Neural-network predictions.

formula & space group & case & method & remark & result \\
\hline
Na5Zn20As6P9 & P4/mmm & - & ML-DFT (r2SCAN) & - & vibrational contribution to the free energy at 600 K -170 meV per atom \\
RbTaNb2O8 & P1 & calculated at 300 K & ML-DFT (r2SCAN) & - & percent of heat-carrying phonon scattering due to four-phonon processes 11.9 \\
CaAl2 & P4/nmm & - & ML-DFT (r2SCAN) & - & width of the hyperbolic frequency range 0.221 eV \\
Sr2NaRhO5 & Cmcm & - & ML-DFT (r2SCAN) & - & density of states at the Fermi level 0.279 per eV per atom \\
MgSeO4 & Pmn21 & - & ML-r2SCAN shifted to the HSE06 gap & - & direct optical absorption onset E_onset at 10 μm⁻¹ 6.69 eV \\
BaAuAl & P21/c & - & ML-DFT (r2SCAN) & - & spectral position of the reflectivity minimum 457 nm \\
K5AgCe2(SO4)6 & C2/m & - & ML-r2SCAN+U & - & Debye temperature Θ_D based on the mean phonon frequency ⟨ω⟩ 858 K \\
YCrO4Cl(110) slab & C2/m & - & ML-DFT (r2SCAN) & - & direction-averaged surface stress (tensile positive) 0.69 N/m \\
LaMg2Pt3 & P6/mmm & - & ML-DFT (r2SCAN) & - & stiffness coefficient c13 77 GPa \\
Nd3Co3Ga & Cmcm & - & ML-DFT (r2SCAN) & - & stiffness coefficient c33 98 GPa \\
Co2Mo9Ir12Pd & I4/mmm & - & ML-DFT (r2SCAN) & - & ε_1 at 633 nm -6.2 \\
HfZr6NbCrSb3 & C2/m & - & ML-DFT (r2SCAN) & - & normalized volume derivative of the magnetic moment, (V/M)(dM/dV) 1.77 \\
Mg4AuIn4 & I4/mmm & - & ML-DFT (r2SCAN) & - & Im ε_inter at ħω = 5 eV 1.35 \\
Al2Zn3Ni8Bi8Pd3Pt8 & P4/mmm & - & ML-DFT (r2SCAN) & - & absolute value of the spin polarization at E_F 2.1 % \\
Pt2Pd & I4/mmm & - & ML-DFT (r2SCAN) & - & spectral position of the reflectivity minimum 449 nm \\
Sc4Ti3ReC8 & R-3m & - & ML-DFT (r2SCAN) & - & average volume per atom 10.9 Å³ per atom \\
Y4RuZn3 & P4/mmm & - & ML-DFT (r2SCAN) & - & stiffness coefficient c44 43.1 GPa \\
EuY2O4 & P2/m & - & ML-r2SCAN+rVV10 & - & ħω_p,min 0.34 eV \\
La2Rh2Al & Immm & - & ML-DFT (r2SCAN) & - & unscreened intraband plasma energy 3.69 eV \\
Au2ZrAl & Fm-3m & - & ML-DFT (r2SCAN) & - & ε_1 at 633 nm 0.4 \\
Li5BeVSiO8 & C2/c & - & ML-DFT (r2SCAN) & - & m_dh* 8.1 m0 \\
In2Cu6SeF13 & P2/m & - & ML-DFT (r2SCAN) & - & average volume per atom 14.2 Å³ per atom \\
Zr3ZnN2 & I4/mmm & - & ML-DFT (r2SCAN) & - & solar absorptance of an opaque sample 43.3 % \\
La2Mn2O3Se2 & I4/mmm & - & ML-r2SCAN+rVV10 & - & lowest energy among non-FM spin configurations, referenced to FM -188 meV per magnetic atom \\
Rb4I2FCl & P2/m & - & ML-r2SCAN shifted to the HSE06 gap + spin-orbit coupling & - & predicted E_onset − E_g 0.097 eV \\
FrYSnBr6 & P312 & - & ML-r2SCAN+rVV10 shifted to the HSE06 gap & - & direct optical absorption onset E_onset at 10 μm⁻¹ 4.36 eV \\
ZrFeGa5 & P4/mmm & - & ML-DFT (r2SCAN) & probably metallic, and in good metals electrons carry most of the heat & amorphous limit of the lattice thermal conductivity 0.93 W/m-K \\
V6SOs & P4/mmm & - & ML-DFT (r2SCAN) & - & stiffness coefficient c12 159 GPa \\
Gd2GeO4(CrO4) & I-4m2 & - & ML-r2SCAN shifted to the HSE06 gap & - & direct optical absorption onset E_onset at 1 μm⁻¹ 3.82 eV \\
Hf3Zn4Si2 & Pmmn & - & ML-DFT (r2SCAN) & - & energy of formation including the spin-orbit interaction -0.46 eV atom⁻¹ \\
Sc3RhPdCu3Ge & P63mc & - & ML-DFT (r2SCAN) & - & minimum unscreened plasma energy over polarizations 2.56 eV \\
Cs7K4RbAc4Br24 & P21212 & - & ML-r2SCAN+rVV10 & - & spin-orbit-corrected cohesive energy E_coh 3.53 eV atom⁻¹ \\